Machine-learning estimates, not calculations

α-GaN, first-neighbour pair formed by one Be atom in an interstitial position and N at an interstitial site; ML-estimated HSE06 (remark: shallow levels aren't counted); +2/+1 level, VBM-referenced 0.95 eV